{"compound": "Ti4CdGaBi2N2", "space_group": "P63/mmc", "method": "ML-DFT-r2SCAN", "net moment [μB/atom]": 0.000}
{"compound": "NbNi2Sm2", "space_group": "P4/mbm", "method": "ML-DFT-r2SCAN", "absorption of a small sphere in water (400 to 700 nm) [μm²/μm³]": 13.6}